compound & symmetry & case & method & remark & result \\
\hline
cubic Pt (111)/tetragonal Ag₂BaGeS₄ (110) junction & - & - & ML-r2SCAN+rVV10 & this method failed a lab check & work of interfacial separation 1.66 J m⁻² \\
Ra₈Sb₄O₁₇ & Cm & - & ML-evGW0 & - & estimated Eg 3.95 eV \\
a-Al₀.₄₇Sr₀.₄Si₀.₁₃O₁.₃₆ & - & - & ML-HSE06 hybrid DFT & a learned potential made the glass & estimated band gap including tail states 4.94 eV \\
PdCu2Cd5 & Pbam & (121) surface & ML-r2SCAN meta-GGA & - & r2SCAN Ead(H₂O) -0.28 eV \\
Cs2AgPdO4 & Amm2 & - & ML-r2SCAN meta-GGA & - & G 10.6 GPa \\
Li2MgThS4 & I-42m & - & ML-r2SCAN meta-GGA & - & estimated Eg 2.59 eV \\
TbInSiO₅ & Pbca & - & ML-r2SCAN meta-GGA & - & ε_inf 3.53 \\
Mn4GaBiC2 & P-6m2 & - & ML-r2SCAN meta-GGA & - & estimated Eg 0.00 eV \\
Ca2MgPt7P3 & I-4m2 & - & ML-r2SCAN meta-GGA & - & formation energy per atom -1.00 eV atom⁻¹ \\
a-S₀.₅₁Zr₀.₂₄Se₀.₁₃Sb₀.₁₂ & - & - & ML-r2SCAN+rVV10 & a learned potential made the glass & formation energy per atom -1.00 eV atom⁻¹ \\
orthorhombic TiB (101)/cubic Yb (111) junction & - & - & ML-r2SCAN+rVV10 & this method failed a lab check & work of interfacial separation 2.76 J m⁻² \\
GaNbO₃ & Cm & - & ML-r2SCAN meta-GGA & - & εs 23.7 \\
FeRuNi4 & P-3 & - & ML-r2SCAN meta-GGA & - & Drude plasma energy ħΩ_p 3.93 eV \\
InSnICl₂ & P1 & - & ML-HSE06 hybrid DFT & - & estimated Eg 2.67 eV \\
BAs (boron monoarsenide) & P6₃mc & (0001) facet, from the bulk band edges & ML-r2SCAN meta-GGA & - & VBM depth below vacuum 4.98 eV \\
AgSrSbO₄ & Cmme & - & ML-r2SCAN meta-GGA & without LO-TO splitting & maximum zone-center phonon frequency (no LO-TO splitting) 724 cm⁻¹ \\